Estimates from a network trained on simulations for real and hypothetical materials.

Calculations on O vacancy in Sr5ZnO6 (C2/m) with ML-r2SCAN with HSE06 band edges (remark: further charges may be stable) yield a transition level above valence band (+1/0) of 3.4 eV.
Calculations on TlZnAlF6 (Imma) with ML-HSE06 yield an estimated band gap of 6.5 eV.
With ML-r2SCAN+rVV10, we obtain for AgYO2 (Fd-3m) a shear modulus of 26 GPa.
With ML-r2SCAN+rVV10, we obtain for Zr23La16O42.7N18.3 glass (remark: a learned potential made the glass) a Young's modulus of 106 GPa.
Calculations on Pm-3m KMgF3(100) on P-3m1 BaMg2Bi2(10-11) with ML-r2SCAN+rVV10 with HSE06 band edges yield a valence offset (film less substrate) of -6.9 eV.
Calculations on a (001)-oriented surface of NaSrSb (P4/nmm) with ML-r2SCAN yield an ionization energy of 2.9 eV.
With ML-r2SCAN, we obtain for Sc2Pt2SbAs (Pm) a mean electron mass of 0.21 m_e.
Calculations on P-3m1 Nd2O2S(01-11) on Pmc21 AlGaN2(100) [wurtzite (11-20)] with ML-r2SCAN+rVV10 (remark: this method failed a lab check) yield a work of separation of 1.7 J/m².